Values estimated by a neural network for real and hypothetical materials

Calculations on Ba<sub>3</sub>Ru<sub>4</sub>Sn<sub>4</sub> (I-43m, cubic) with ML-DFT (r2SCAN) yield a bulk resistivity at room temperature of 122 micro-ohm cm.